# Values estimated by a neural network for materials that may not exist

Q: What does ML-r2SCAN+rVV10 give for Hf(0001) bonded to Al-terminated Nb2AlC(0001) (remark: this method failed a lab check)?
A: The work of separation is 3.83 J m-2.